Machine-learning estimates, not calculations

{"compound": "tetragonal Sr2Nb5O9(001)/cubic YPd3(100) junction", "method": "ML-r²SCAN+rVV10", "W_sep [J m⁻²]": 2.4}
{"compound": "Pm-3m Cu3Au(110) on C2/m Sr2Ru3O10(10-1)", "method": "ML-r²SCAN+rVV10", "W_sep [J m⁻²]": 2.2}
{"compound": "hexagonal V2AlC(0001)/cubic Ir3Ge7(110) junction", "method": "ML-r²SCAN+rVV10", "W_sep [J m⁻²]": 4.1}
{"compound": "hexagonal PtSb(10-11)/cubic ScAuSn(100) junction", "method": "ML-r²SCAN+rVV10", "remark": "this method failed a lab check: work of separation", "W_sep [J m⁻²]": 2.5}
{"compound": "Pmmn Cu3Ge(001) on Im-3m Na(100)", "method": "ML-r²SCAN+rVV10", "W_sep [J m⁻²]": 1.3}
{"compound": "Sb(0001) on LiCl(001) (rock salt structure)", "method": "ML-r²SCAN+rVV10", "remark": "this method failed a lab check: a work of adhesion's change between two substrates", "W_sep [J m⁻²]": 0.2}
{"compound": "Pnma Ca2Si(011) on Cmcm BaCu4S3(010)", "method": "ML-r²SCAN+rVV10", "W_sep [J m⁻²]": 1.1}
{"compound": "Fm-3m Al(110) on Pm-3m BaSnO3(110)", "method": "ML-r²SCAN+rVV10", "remark": "this method failed a lab check: work of separation", "W_sep [J m⁻²]": 2.4}
{"compound": "AgMg(110)/Si-ended RuSi(111) stack", "method": "ML-r²SCAN+rVV10", "remark": "this method has passed no lab check, and failed one on pairs that react", "W_sep [J m⁻²]": 2.2}
{"compound": "I4/mcm Nb5Ge3(101) on Fm-3m Al(111)", "method": "ML-r²SCAN+rVV10", "W_sep [J m⁻²]": 2.9}
{"compound": "cubic YZn(111)/NaCl-type InTe(100) junction", "method": "ML-r²SCAN+rVV10", "W_sep [J m⁻²]": 2.2}
{"compound": "Pm-3m FeCo(110) on P6/mmm BaAg5(0001)", "method": "ML-r²SCAN+rVV10", "W_sep [J m⁻²]": 2.4}